Estimated by a model fitted to DFT

With ML-HSE06, we obtain for a complex of a Be_C substitution and a Na interstitial in 3C-SiC (remark: shallow levels aren't counted) a location of ε(+1/0) above the valence band edge of 0.46 eV.
With ML-predicted HSE06, we obtain for a complex of Si substituting for O and a V_O vacancy in m-HfO2 (remark: shallow levels aren't counted) an energy of the +2/0 transition above the valence band top of 2.83 eV.